ML estimates for real and hypothetical materials

Crystal, Space group, System, Theory, Remark, Result
Li₆BaHf₂Ti₆Se₂₀, No. 148, "neutral vacancy on the selenium sublattice (V_Se), Se-rich limit", ML-r²SCAN+U, -, formation energy 2.3 eV
Ta4H6Ag2Mo4N6O13, P-1, -, ML-r²SCAN+rVV10, -, effective mass of electrons 2.0 m0
Sc₂Si₂O₇ (110) covered by Sn (100), -, -, ML-r²SCAN+rVV10, this method failed a lab check, ideal work of separation (W_sep) 0.4 J/m^2
BeAl₂O₄ (101) covered by Rh (001), -, -, ML-r²SCAN+rVV10 with HSE06 band edges, -, Ec − EF at the interface 4.9 eV
"F4̄3m InP (100) with an I4/mmm In (101) overlayer, fit 2", -, -, ML-r²SCAN+rVV10, this method failed a lab check, separation work 1.3 J/m^2
Cs₄CaWF₁₂, No. 2, -, ML-r²SCAN, -, effective mass of electrons 27 m0
F4̄3m CdTe (110) grown on F4̄3m HoAuSn (110), -, -, ML-r²SCAN+rVV10 with HSE06 band edges, 4f levels left out, VBO (film − the substrate) -1.5 eV
C₂H₇AgN₆O, No. 14, -, ML-HSE06, -, predicted band gap 4.5 eV
BaThGe₃O₉, No. 188, "Baᵢ diffusion, ion charge: 2, path: the easiest", ML-HSE06 on a learned potential's paths, -, migration energy barrier 1.6 eV
Li₂UNpN₄, No. 119, -, ML-r²SCAN, -, heat of formation -1.3 eV per atom
amorphous Sn52Ni32Al9Mg7 oxide, -, -, ML-r²SCAN+rVV10, a learned potential made the glass, formation energy per atom (E_form) -1.9 eV per atom
C₅H₃ClN₂O₂, No. 14, -, ML-r²SCAN+rVV10, -, predicted band gap 2.6 eV